A fitted model's guesses for materials that may not exist

* AgMg(110) on BeO(11−20) (wurtzite structure): ML-r2SCAN+rVV10 with HSE06 band edges Schottky barrier Φn 4.39 eV
* Al(111) on TiO2-ended SrTiO3(001) (cubic perovskite structure): ML-r2SCAN+rVV10 with HSE06 band edges Schottky barrier Φn 0.06 eV
* V(110) on an YTaO4(−111) (M′-fergusonite type) substrate: ML-r2SCAN+rVV10 with HSE06 band edges Schottky barrier Φn 1.37 eV
* TiAl(101) on a PbF2(110) (fluorite type) substrate: ML-r2SCAN+rVV10 with HSE06 band edges Schottky barrier Φn 2.00 eV
* Rh(111) on a ZrO2(110) (polar orthorhombic hafnia structure) substrate: ML-r2SCAN+rVV10 with HSE06 band edges Schottky barrier Φn 2.63 eV
* Cr(110) on an YF3(001) (β-YF3 type) substrate: ML-r2SCAN+rVV10 with HSE06 band edges Schottky barrier Φn 3.56 eV
* Ni(001) on a BaO-ended BaTiO3(001) (cubic perovskite type) substrate: ML-r2SCAN+rVV10 with HSE06 band edges Schottky barrier Φn 1.21 eV
* NiAl(110) on a KTaO3(110) (cubic perovskite type) substrate: ML-r2SCAN+rVV10 with HSE06 band edges Schottky barrier Φn -0.42 eV